Estimated by a model fitted to DFT

With ML-estimated r2SCAN+rVV10, we obtain for the orthorhombic PdSe$_{2}$(001)/α-CdP$_{2}$(100) interface an ideal work of separation of 0.47 J/m2. With ML-estimated r2SCAN+rVV10, we obtain for the cubic Cs$_{2}$GeF$_{6}$(110)/cubic BP(110) interface an ideal work of separation of 0.43 J/m2. Calculations on Pnnm InS(010) on P-3m1 Nd2O2S(0001) with ML-estimated r2SCAN+rVV10 yield an ideal work of separation of 0.76 J/m2. With ML-estimated r2SCAN+rVV10, we obtain for the bcc Mo(110)/cubic LaN(100) interface (remark: this method failed a lab check: work of separation) an ideal work of separation of 2.4 J/m2.